Throughout this document, values are a machine-learned model's estimates of what the named functional would produce, not calculations or measurements. Some random noise has been added.

Using ML-estimated r2SCAN, we find that the energy of segregation (dopant at the optimal interface site minus dopant in the semiconductor) for the Nb interstitial at the plane of contact between Mg and Ge(100) (remark: an idealized interface) is -2.2 eV.
The ML-estimated r2SCAN dopant segregation energy (best interface site relative to the semiconductor interior, negative if the interface is preferred) for W at an interstitial site located at the Si(100)/HfSiO₄ boundary (remark: an idealized interface; a learned potential made the glass) is 0.4 eV.
This section concerns Hf₃Si₂ on Ge(111) with the Si-on-Ge substitution at the interface (remark: an idealized interface), whose segregation energy (final minus initial energy as the dopant leaves the semiconductor interior for the best interface site) in ML-estimated r2SCAN is -0.3 eV.
The ML-estimated r2SCAN data give the dopant segregation energy (best interface site relative to the semiconductor interior, negative if the interface is preferred) for an interface between RhO₂ and SiGe(100) containing interstitial N (remark: an idealized interface) as about -2.2 eV.
